Neural-network predictions for possibly hypothetical materials:

amorphous Ti47N24Al22Si7 oxide was studied in ML-r²SCAN (remark: a learned potential made the glass), where its static dielectric constant equals 15.9.